Estimated by a model fitted to DFT

At the surrogate HSE06 level, a Cu atom occupying a Ga site next to a Ni_Ga substitution in wurtzite GaN (space group P63mc) shows an energy gain upon Cu_Ga(-1) + Ni_Ga(-1) → Cu_Ga–Ni_Ga(-2) of -0.16 eV. According to estimated hybrid DFT (HSE06), a complex of Au on the Si site and the vanadium interstitial in 4H-SiC (space group P6₃mc) has an Eb for (Au_Si-vanadiumᵢ)•• formed from Au_Si× + vanadiumᵢ•• (positive if bound) of 2.3 eV. According to ML-HSE06, Ca substituting for Hf paired with an extra, interstitial N atom in baddeleyite-type HfO2 has a pair binding energy (Ca_Hf(0) + N_i(+3) → Ca_Hf–N_i(+3)) of 1.04 eV. At the ML-predicted HSE06 level, the nearest-neighbour configuration of the Ta_Cu substitutional defect and an interstitial H atom in cuprite Cu2O shows a binding energy when E_F lies at the valence band's top of -0.51 eV. According to estimated HSE06, La on Al's site next to a vacancy of N in wurtzite AlN (space group P63mc) has a binding energy (positive if they attract) (Fermi level at the conduction band's bottom) of 2.22 eV. At the ML-estimated HSE06 level, the Br_O substitutional defect as a nearest neighbour of one Cl atom in place of a host O atom in rutile TiO2 shows a binding energy, neutral complex from neutral partners of 0.02 eV. At the ML-HSE06 level, C in place of one F atom paired with a vacancy on the F site in alpha-CaF2 shows a fixed-charge binding energy (q = +1) of 0.8 eV. According to ML-HSE06, a complex of Sr substituting for Ga and the Co interstitial at nearest-neighbour separation in monoclinic Ga2O3 has an association energy for Sr_Ga(0) + Co_i(+2) → Sr_Ga–Co_i(+2) of 0.43 eV. According to ML-HSE06, In on O's site next to Zn on Ga's site in InGaZnO4 (space group P2/m) (an ordered alloy) has a binding energy when E_F lies at the valence band's top of 2.67 eV. According to ML-predicted HSE06, the nearest-neighbour pair of substitutional Mg on the In site and interstitial Ni in zinc-blende InP has a stabilization energy of the pair in Mg_In(-1) + Ni_i(+1) → Mg_In–Ni_i(0) of 0.56 eV. According to estimated HSE06, a complex of silver in place of one aluminum atom and iron at an aluminum site in α-Al2O3 has a binding energy (positive if they attract) (Fermi level at mid-gap) of 0.3 eV. According to ML-predicted HSE06, C on Hf's site next to interstitial F in HfZrO4 (space group Pc) (an ordered alloy) has a Fermi-level-dependent binding energy at the host's own trapped hole's level of 0.72 eV. According to estimated HSE06, Sn substituting for Si paired with B occupying one Si site at nearest-neighbour distance in zinc-blende SiGe (space group F-43m) (an ordered alloy) has a binding energy of the neutral pair of 0.09 eV. At the surrogate HSE06 level, a Re atom occupying a B site next to Sc at a B site in cubic BN shows a binding energy (positive if they attract) (Re_B(-1) + Sc_B(0) → Re_B–Sc_B(-1)) of 0.7 eV. At the ML-estimated HSE06 level, one Nb atom in place of a host Sn atom as a nearest neighbour of the Li-on-Sn substitution in rutile SnO2 shows a reaction energy gain for Li_Sn(+1) + Nb_Sn(+1) → Li_Sn–Nb_Sn(+2) of 0.3 eV. At the estimated HSE06 level, Mo at a site normally held by Si in the first coordination shell of a single Ca atom replacing Si in sinoite (Si2N2O) shows a binding energy (positive if they attract) (Ca_Si(-2) + Mo_Si(+1) → Ca_Si–Mo_Si(-1)) of 1.77 eV. According to ML-estimated HSE06, Nb occupying one Al site adjacent to a single La atom replacing Al in zinc-blende AlAs has a binding energy with the Fermi level at the conduction band's bottom of 0.14 eV. At the ML-estimated HSE06 level, a Co interstitial paired with interstitial H in zinc-blende ZnS (space group F-43m) shows a binding energy with the Fermi level at the conduction band's bottom of 0.72 eV. According to ML-predicted HSE06, the 1NN complex of Ag occupying one Ga site with Be on the Ga sublattice in zinc-blende GaP has an energy gain upon Ag_Ga(0) + Be_Ga(-1) + h⁺ → Ag_Ga–Be_Ga(0) of 0.3 eV. According to surrogate HSE06, the Fe_Ti-Ge_Sr pair in tetragonal SrTiO3 has a charge-conserving binding energy for Fe_Ti(-1) + Ge_Sr(0) → Fe_Ti–Ge_Sr(-1) of 0.08 eV. According to estimated HSE06, a nearest-neighbor pair of substitutional Ge on the Zr sublattice and a Ga_Zr substitution in zircon (ZrSiO4) has a neutral binding energy of 0.3 eV. According to ML-estimated HSE06, one N atom in an interstitial position paired with one Y atom in place of a host Zr atom at nearest-neighbour distance in monoclinic ZrO2 has a pair binding energy for a Fermi level at the conduction band's bottom of -0.21 eV. At the surrogate HSE06 level, Cu on Ge's site next to N on O's site in rutile GeO2 (space group P42/mnm) shows a binding energy (positive if they attract) (Fermi level at mid-gap) of 0.52 eV. According to estimated HSE06, one Si atom in place of a host As atom directly beside Ge occupying one B site in cubic BAs has a pair binding energy at total charge 0 of 0.67 eV. At the ML-estimated HSE06 level, Al on C's site next to interstitial N in diamond (C) shows a binding energy for Al_C(-1) + N_i(0) → Al_C–N_i(-1) of 0.69 eV. At the estimated HSE06 level, Cu on Ga's site next to W on Ga's site in ZB GaAs shows a binding energy in the neutral charge state of 1.79 eV. At the ML-estimated HSE06 level, a Si_Ga substitution beside C on the In site in In0.5Ga0.5As, with In and Ga in alternate (001) planes (the real alloy is mostly random) shows a Fermi-level-dependent binding energy at the conduction band's bottom of -0.14 eV. At the ML-predicted HSE06 level, Li on the W sublattice next to one Zr atom in place of a host W atom in 2H-WSe2 (space group P63/mmc) shows a stabilization energy of the pair in Li_W(-1) + Zr_W(-1) → Li_W–Zr_W(-2) of 0.66 eV. According to ML-estimated HSE06, Br replacing an O atom paired with substitutional N on the O sublattice in quartz (SiO2) (space group P3221) has a pair binding energy for a Fermi level at the valence band's top of -0.31 eV. At the surrogate HSE06 level, Al substituting for Si paired with a Ga atom occupying a Si site in diamond cubic Si (space group Fd-3m) shows a complex binding energy for total charge -1 of 0.19 eV. At the ML-predicted HSE06 level, one Mn atom in place of a host In atom and an interstitial Be atom on neighbouring sites in c-In2O3 shows an energy gain upon Mn_In(0) + Be_i(+2) → Mn_In–Be_i(+2) of 0.34 eV. According to ML-predicted HSE06, one Mo atom in place of a host Al atom and the In-on-La substitution side by side in rhombohedral LaAlO3 has a binding energy of the pair in charge state +1 of 0.22 eV.